Estimates for ideal, clean interfaces

| formula | method | remark | result |
|---|---|---|---|
| film of VIr3(111) [Pm-3m] on NdZn(110) [Pm-3m] | ML-estimated r2SCAN+rVV10 | - | work of separation (WoS) 3.58 J/m² |
| film of CoGa3(001) [P42/mnm] on HgIn(10-14) [R-3m] | ML-estimated r2SCAN+rVV10 | - | work of separation (WoS) 1.93 J/m² |
| film of Tc(0001) [P63/mmc] on AuSn(10-11) [P63/mmc] | ML-estimated r2SCAN+rVV10 | - | work of separation (WoS) 2.84 J/m² |
| film of Ru5Si3(010) [Pbam] on Ni2In3(01-11) [P-3m1] | ML-estimated r2SCAN+rVV10 | - | work of separation (WoS) 2.94 J/m² |
| Zn(0001) on a fluorite-type ThO2(111) substrate | ML-estimated r2SCAN+rVV10 | this method failed a lab check: a work of adhesion's change between two substrates | interfacial cleavage energy 0.6 J/m² |
| Fm-3m NaI(100) on Fm-3m Cs2GeF6(111) | ML-estimated r2SCAN+rVV10 | - | work of separation (WoS) 0.18 J/m² |
| film of YB12(111) [Fm-3m] on MgSe2(100) [Pa-3] | ML-estimated r2SCAN+rVV10 | this method failed a lab check: work of separation | work of separation (WoS) 1.23 J/m² |
| film of Nb3Te(110) [Pm-3n] on Nb3Si(110) [P42/n] | ML-estimated r2SCAN+rVV10 | - | work of separation (WoS) 4.78 J/m² |
| film of YNi2(100) [Fd-3m] on Cs2SnCl6(100) [Fm-3m] | ML-estimated r2SCAN+rVV10 | this method failed a lab check: work of separation | work of separation (WoS) 2.03 J/m² |
| film of Ta(110) [Im-3m] on Zn(0001) [P63/mmc] | ML-estimated r2SCAN+rVV10 | - | work of separation (WoS) 3.13 J/m² |
| film of InBi(102) [P4/nmm] on FePt(101) [P4/mmm] | ML-estimated r2SCAN+rVV10 | - | work of separation (WoS) 1.69 J/m² |
| film of ScGe(010) [Cmcm] on CoB(210) [Pnma] | ML-estimated r2SCAN+rVV10 | - | work of separation (WoS) 3.1 J/m² |
| film of LaRhO3(100) [Pnma] on ZnF2(100) [P42/mnm] | ML-estimated r2SCAN+rVV10 | - | work of separation (WoS) 1.8 J/m² |
| film of KBr(100) [Fm-3m] on CaSb2O6(10-12) [P-31m] | ML-estimated r2SCAN+rVV10 | - | work of separation (WoS) 0.42 J/m² |
| film of LaOF(100) [P4/nmm] on LaYO3(100) [Pnma] | ML-estimated r2SCAN+rVV10 | - | work of separation (WoS) 1.34 J/m² |
| film of Zr3Te(110) [I-4] on ScSe(100) [Fm-3m] | ML-estimated r2SCAN+rVV10 | - | work of separation (WoS) 1.98 J/m² |
| film of PdGa(100) [P213] on Ca3SnO(100) [Pm-3m] | ML-estimated r2SCAN+rVV10 | this method failed a lab check: work of separation | work of separation (WoS) 1.34 J/m² |
| Fm-3m CeO2(110) on Cmcm Sr2Ta2O7(010) | ML-estimated r2SCAN+rVV10 | - | work of separation (WoS) 1.79 J/m² |
| P4/mmm TiAl(001) on P63/mmc WSe2(0001) | ML-estimated r2SCAN+rVV10 | this method failed a lab check: work of separation | work of separation (WoS) 1.67 J/m² |
| AgMg(110) on a niobium monoxide-type NbO(110) substrate | ML-estimated r2SCAN+rVV10 | this method has passed no lab check, and failed one on pairs that react | interfacial cleavage energy 2.15 J/m² |
| film of Ir3Si(101) [I4/mcm] on PbO(100) [Pbcm] | ML-estimated r2SCAN+rVV10 | this method failed a lab check: work of separation | work of separation (WoS) 1.08 J/m² |
| I4/mmm ZrAl3(101) on Fm-3m Au(110) | ML-estimated r2SCAN+rVV10 | - | work of separation (WoS) 3.44 J/m² |
| film of Zr2InN(10-10) [P63/mmc] on Dy(0001) [P63/mmc] | ML-estimated r2SCAN+rVV10 | - | work of separation (WoS) 1.93 J/m² |
| film of In(001) [I4/mmm] on SmRh(100) [Pm-3m] | ML-estimated r2SCAN+rVV10 | - | work of separation (WoS) 2.89 J/m² |
| film of MoS2(0001) [P63/mmc] on MgAl2O4(111) [Fd-3m] | ML-estimated r2SCAN+rVV10 | - | work of separation (WoS) 0.78 J/m² |
| Pm-3m MgAu(110) on Pm-3m NbRh3(110) | ML-estimated r2SCAN+rVV10 | - | work of separation (WoS) 3.07 J/m² |
| Fddd TiSi2(001) on R-3m RbTbS2(0001) | ML-estimated r2SCAN+rVV10 | this method failed a lab check: work of separation | work of separation (WoS) 0.27 J/m² |
| film of NdCd(100) [Pm-3m] on VIr3(111) [Pm-3m] | ML-estimated r2SCAN+rVV10 | - | work of separation (WoS) 3.78 J/m² |
| Pm-3m LuPd(110) on I4/mmm Pt2Si(101) | ML-estimated r2SCAN+rVV10 | - | work of separation (WoS) 3.23 J/m² |
| film of MoS2(0001) [R3m] on InGaO3(0001) [P63/mmc] | ML-estimated r2SCAN+rVV10 | - | work of separation (WoS) 0.29 J/m² |
| Pm-3m SmRh(110) on P-31c Ti6O(0001) | ML-estimated r2SCAN+rVV10 | - | work of separation (WoS) 3.57 J/m² |
| film of YH2(111) [Fm-3m] on LaRu2(111) [Fd-3m] | ML-estimated r2SCAN+rVV10 | - | work of separation (WoS) 1.52 J/m² |